Machine-learning estimates, not calculations

bixbyite In2O3, migration of the C interstitial, q = 0 by ML-estimated HSE06 -> migration barrier 2.17 eV
MoS2 (space group P63/mmc), Cl migration by the interstitial mechanism, bulk 2H, charge +1 by surrogate r2SCAN -> migration barrier 0.75 eV
antiferrodistortive SrTiO3, B atom occupying a Ti lattice site paired with an Al atom occupying a Ti lattice site (B_Ti–Al_Ti) by ML-HSE06 (remark: shallow levels aren't counted) -> (0/2−) thermodynamic transition level above the valence band edge 0.81 eV
monoclinic HfO2, F interstitial paired with a Mo atom occupying a Hf lattice site (F_i–Mo_Hf) by ML-predicted HSE06 (remark: shallow levels aren't counted) -> (+/0) thermodynamic transition level above the valence band edge 2.79 eV
alpha-Al2O3 (space group R-3c), Ga on Al's site next to interstitial Li by ML-predicted HSE06 (remark: shallow levels aren't counted) -> (+/−) thermodynamic transition level above the valence band edge 6.64 eV
cassiterite (SnO2), Cl atom occupying an O lattice site paired with a C atom occupying an O lattice site (Cl_O–C_O) by estimated HSE06 (remark: shallow levels aren't counted) -> (3+/0) thermodynamic transition level above the valence band edge 2.21 eV
4H-SiC, migration of the Ru_Si–V_Si pair, q = 0 by ML-predicted r2SCAN -> migration barrier 4.78 eV
diamond (C), O interstitial paired with B at a substitutional site (O_i–B_C) by estimated HSE06 -> binding energy Eb for neutral defects (positive means attraction) 1.43 eV
C-type Sc2O3, Cu interstitial paired with a Ta atom occupying a Sc lattice site (Cu_i–Ta_Sc) by surrogate HSE06 -> binding energy Eb for neutral defects (positive means attraction) 0.98 eV
GeO2 (space group P42/mnm), As migration by the interstitial mechanism, rutile, charge +1 by ML-predicted r2SCAN -> migration barrier 0.75 eV
zinc-blende GaAs (space group F-43m), Li on Ga's site next to Si on As's site by ML-estimated HSE06 -> binding energy Eb for (Li_Ga–Si_As)′′ formed from Li_Ga′ + Si_As′ (positive means attraction) -0.12 eV
InGaZnO4 (space group P2/m), Y atom occupying a Ga lattice site paired with a Ca atom occupying a Ga lattice site (Y_Ga–Ca_Ga), atomically ordered alloy by ML-predicted HSE06 -> binding energy Eb for Fermi level at the valence band maximum (positive means attraction) 0.14 eV
bcc Mo, migration of the P_Mo–V_Mo pair by ML-r2SCAN -> migration barrier 1.47 eV
wurtzite GaN, Si atom occupying a N lattice site paired with a Fe atom occupying a Ga lattice site (Si_N–Fe_Ga) by ML-predicted HSE06 (remark: shallow levels aren't counted) -> (3+/2+) thermodynamic transition level above the valence band edge 0.38 eV
wurtzite BeO (space group P63mc), Zr on Be's site next to a vacancy of Be by surrogate HSE06 -> binding energy Eb for Fermi level at the valence band maximum (positive means attraction) -0.02 eV
hexagonal La2O3 (space group P-3m1), In on La's site next to Zr on La's site by surrogate HSE06 -> binding energy Eb for (In_La–Zr_La)′ formed from In_La′′ + Zr_La• (positive means attraction) 0.5 eV
zinc-blende ZnSe, migration of the Au interstitial, q = +1 by estimated r2SCAN -> migration barrier 0.45 eV
Si-I, Mn interstitial paired with a F interstitial (Mn_i–F_i) by estimated HSE06 (remark: shallow levels aren't counted) -> (+/0) thermodynamic transition level above the valence band edge 0.61 eV
rhombohedral LaAlO3, migration of the Ni interstitial, q = 0 by ML-r2SCAN -> migration barrier 1.22 eV
β-Ga2O3 (space group C2/m), P atom occupying an O lattice site paired with a Li atom occupying a Ga lattice site (P_O–Li_Ga) by surrogate HSE06 -> binding energy Eb for (Li_Ga–P_O)′′ formed from Li_Ga′′ + P_O× (positive means attraction) 0.26 eV
cubic Y2O3, O interstitial paired with a Be atom occupying an Y lattice site (O_i–Be_Y) by surrogate HSE06 (remark: shallow levels aren't counted) -> (−/3−) thermodynamic transition level above the valence band edge 2.5 eV
fluorite-type CaF2, migration of the Si_Ca–V_Ca pair, q = 0 by ML-estimated r2SCAN -> migration barrier 2.07 eV
wurtzite ZnO, migration of the B interstitial, q = +1 by estimated HSE06 -> migration barrier 1.17 eV
low quartz (SiO2), K interstitial paired with an As atom occupying a Si lattice site (K_i–As_Si) by ML-HSE06 (remark: shallow levels aren't counted) -> (0/2−) thermodynamic transition level above the valence band edge 7.1 eV
m-ZrO2, Ni atom occupying a Zr lattice site paired with a Ba atom occupying a Zr lattice site (Ni_Zr–Ba_Zr) by ML-estimated HSE06 -> binding energy Eb for (Ba_Zr–Ni_Zr)′ formed from Ba_Zr× + Ni_Zr′ (positive means attraction) 1.57 eV
zinc-blende AlAs, W atom occupying an Al lattice site paired with a Ba atom occupying an Al lattice site (W_Al–Ba_Al) by ML-estimated HSE06 -> binding energy Eb for (Ba_Al–W_Al)× formed from Ba_Al′ + W_Al• (positive means attraction) 0.56 eV
rutile (TiO2), Li interstitial paired with a Fe atom occupying a Ti lattice site (Li_i–Fe_Ti) by surrogate HSE06 -> binding energy Eb for (Fe_Ti–Li_i)• formed from Fe_Ti× + Li_i• (positive means attraction) 0.15 eV
wurtzite AlN, migration of the B interstitial, q = +1 by estimated HSE06 -> migration barrier 1.34 eV
HfSiO4 (space group I41/amd), Ga on O's site next to Y on Hf's site by estimated HSE06 -> binding energy Eb for (Ga_O–Y_Hf)•••• formed from Ga_O••••• + Y_Hf′ (positive means attraction) 1.92 eV
zinc-blende Si0.5Ge0.5 (space group F-43m), H interstitial paired with a W atom occupying a Si lattice site (H_i–W_Si), atomically ordered alloy by surrogate HSE06 -> binding energy Eb for (W_Si–H_i)′ formed from W_Si× + H_i′ (positive means attraction) 0.61 eV
beta-Si3N4 (space group P6_3/m), Nb atom occupying a Si lattice site paired with a C atom occupying a N lattice site (Nb_Si–C_N) by surrogate HSE06 -> binding energy Eb for (C_N–Nb_Si)′ formed from C_N′ + Nb_Si× (positive means attraction) 0.13 eV
garnet Y3Al5O12, migration of the Ta interstitial, q = +5 by ML-HSE06 -> migration barrier 1.8 eV